AlGaN2(000-1)–Ag3Sb interface | ML-r2SCAN | interface energy: 1.88 J/m²
CdTe(110)–RuO2 interface | ML-r2SCAN | interface energy: 0.05 J/m²
V3Si on BAs(001) | ML-r2SCAN | interface energy: 1.22 J/m²
BP(110)–Mo3Si interface | ML-r2SCAN | interface energy: 2.02 J/m²
c-BN(110)–HfAl3 interface | ML-r2SCAN | interface energy: 3.26 J/m²
GaN(10-10)–Er3Si5 interface | ML-r2SCAN | interface energy: 0.12 J/m²
CdS(10-10)–CoSi interface | ML-r2SCAN | interface energy: 1.91 J/m²
ZnTe(001)–SrSi interface | ML-r2SCAN | interface energy: -1.07 J/m²
BP(001)–TaV2 interface | ML-r2SCAN | interface energy: 0.74 J/m²
Si(100)–CuGa2 interface, with Al segregation | ML-r2SCAN | interface energy: 0.74 J/m²
Ga2AsP(001)–W5Si3 interface | ML-r2SCAN | interface energy: 1.52 J/m²
BeTe(001)–Cr interface | ML-r2SCAN | interface energy: 2.15 J/m²
β-Ga2O3(-201)–LaSi2 interface | ML-r2SCAN | interface energy: -3.30 J/m²
ScAl3 on BP(001) | ML-r2SCAN | interface energy: 1.12 J/m²
BAs(001)–CuAl interface | ML-r2SCAN | interface energy: 1.15 J/m²
Cd2SeTe(110)–VP interface | ML-r2SCAN | interface energy: 1.41 J/m²
InGaAs2(110)–ZrZn2 interface | ML-r2SCAN | interface energy: 0.23 J/m²
CdSe(000-1)–HfB2 interface | ML-r2SCAN | interface energy: 0.78 J/m²
Si(100)–YB12 interface, with C segregation | ML-r2SCAN | interface energy: 1.50 J/m²
Eu on F-terminated diamond(001) | ML-r2SCAN | interface energy: -4.05 J/m²
Si(110)–Lu5Si3 interface, with Mg segregation | ML-r2SCAN | interface energy: 0.73 J/m²
AlN(000-1)–ZrNi2Ga interface | ML-r2SCAN | interface energy: 1.63 J/m²
AlN(0001)–V3Ir interface | ML-r2SCAN | interface energy: 2.82 J/m²
TaAl3 on AlGaN2(0001) | ML-r2SCAN | interface energy: 0.85 J/m²